Approximate values from a learned model for known or invented materials

Cu3Ag3As2Se8 (I-42m); ML-r2SCAN meta-GGA; plasma energy ħω_p 0.82 eV
Zr3RhO (P4_2/mnm); ML-r2SCAN meta-GGA; plasma energy ħω_p 3.22 eV
TiPdZnAl (F-43m); ML-r2SCAN meta-GGA; plasma energy ħω_p 4.37 eV
Y2IrAu (P4/mmm); ML-r2SCAN meta-GGA; plasma energy ħω_p 5.66 eV